Surrogate-model predictions

Formula	Space group	Case	Functional	Migration barrier [eV]
4H-SiC	P63mc, No. 186	manganese hopping between interstitial positions, q = 0	surrogate HSE06 hybrid DFT	2.27